These calculated values have been blurred a little, so none is exact

crystal  space group  case  method  remark  result
c-Si  -  Bi_Si-In_Si complex  approximate HSE06  -  energy released by the reaction Bi_Si(+1) + In_Si(-1) → Bi_Si–In_Si(0) 1.18 eV
α-Al2O3  -  complex of Ti in place of one Al atom and substitutional Y on the Al sublattice  approximate HSE06  -  defect-pair binding energy for Ti_Al(-1) + Y_Al(0) → Ti_Al–Y_Al(-1) 0.31 eV
ZrO2  -  +2 state of Mo interstitial, monoclinic, unpaired electrons: 2  approximate r2SCAN  In HSE06 the form with 0 unpaired electrons is 0.13 eV lower, and its own barrier is 3.35 eV  diffusion barrier (along [1 0 1]) 2.42 eV
ZnSe  F-43m  nickel migration by the interstitial mechanism, zinc-blende, charge 0  approximate r2SCAN  -  energy barrier for diffusion (excluding formation) (in all three dimensions) 0.76 eV
bulk 2H-WSe2  -  Ru in interstitial configuration carrying total charge 0, unpaired electrons: 2  approximate r2SCAN  -  diffusion barrier (within the (0 0 1) plane) 0.85 eV
ZnO  P63mc  Al migration by the vacancy mechanism, wurtzite, on Zn's site, paired with a vacancy of Zn, charge -1  approximate HSE06  -  migration barrier (within the (0 0 1) plane) 2.09 eV
argutite (GeO2)  -  first-neighbour pair formed by one Al atom in place of a host Ge atom and Ga occupying one Ge site  approximate HSE06  the host may rearrange around Al_Ge–Ga_Ge(+1)  defect-pair binding energy for Al_Ge(0) + Ga_Ge(0) + h⁺ → Al_Ge–Ga_Ge(+1) 0.29 eV
fcc Al  -  Mo on the Al site paired with a Al vacancy  approximate r2SCAN  -  migration energy (in all three dimensions) 2.86 eV
CaF2  Fm-3m  1NN complex of the Y_Ca substitutional defect with Y substituting for Ca  approximate HSE06  the host may rearrange around Y_Ca–Y_Ca(-1); the host may rearrange around Y_Ca–Y_Ca(-2)  -1/-2 thermodynamic level (from VBM) 9.46 eV
polar orthorhombic HfO2  Pca21  Si on Hf's site next to a vacancy of Hf  approximate HSE06  the host may rearrange around Si_Hf–v_Hf(0); v_Hf(0) can rearrange into a lower defect; the host may rearrange around v_Hf(0); v_Hf can rearrange into a lower defect  neutral complex dissociation energy 1.74 eV
4H-SiC  -  complex of substitutional As on the Si sublattice and Be at a Si site  approximate HSE06  -  binding energy (positive if they attract) (between neutral defects) 2.9 eV
rutile SnO2  -  Ta-on-Sn substitution directly beside N substituting for O  approximate HSE06  N_O–Ta_Sn(+6) may not be converged; the host may rearrange around N_O–Ta_Sn(+6); N_O(+5) can rearrange into a lower defect; N_O(+5) may not be converged; the host may rearrange around N_O(+5)  binding energy (positive if they attract) (N_O(+5) + Ta_Sn(+1) → N_O–Ta_Sn(+6)) -0.57 eV
rock-salt MgO  -  1NN complex of F at a site normally held by O with a single Ti atom replacing Mg  approximate HSE06  -  binding energy (positive if they attract) (F_O(+1) + Ti_Mg(+2) → F_O–Ti_Mg(+3)) -1.19 eV
monoclinic Ga2O3  -  nearest-neighbor pair of a H interstitial and a Li atom occupying a Ga site  approximate HSE06  -  pair binding energy at total charge +1 0.87 eV
hexagonal GaN  -  Li_Ga substitutional defect and a single As atom replacing N side by side  approximate HSE06  As_N–Li_Ga can rearrange into a lower defect  ε(0/-1) above the valence band maximum 1.47 eV
CdTe  F-43m  C migration by the interstitial mechanism, zinc-blende, charge 0, unpaired electrons: 2  approximate HSE06  If the spin changes on the way, to 0 unpaired electrons, the barrier in r2SCAN could be as low as 0.78 eV; If the spin changes on the way, to 0 unpaired electrons, the barrier in HSE06 could be as low as 0.80 eV  diffusion barrier (in all three dimensions) 1.15 eV